The following values are all machine-learning estimates of the named functional's results, rather than calculations or measurements. Some random noise has been added.

In this work, the interfacial segregation energy (energy at the preferred interface site, taking the semiconductor interior as zero) for an interface between Mo₃Ge and Si(001) containing gallium at a site normally held by Si (remark: an idealized interface) at the surrogate DFT (r2SCAN) level is -1.29 eV.
For a pair made of interstitial Nb and N on the F site in fluorite CaF2, the binding energy of the complex for neutral pair from neutral constituents (isolated defects minus complex) at the surrogate hybrid DFT (HSE06) level of theory is 8.0 eV.
The surrogate hybrid DFT (HSE06) value of the complex binding energy (sum of the two neutral formation energies minus that of the neutral pair) for fluorine occupying one S site as a nearest neighbour of an extra tantalum atom on the monolayer in 1L-WS₂ is 2.70 eV.
The surrogate hybrid DFT (HSE06) number for the binding energy (positive if they attract) (between neutral defects) of a Ta_Ga-Sc_Ga pair in CuAu-type In₀.₅Ga₀.₅As (an ordered alloy) is 0.5 eV.
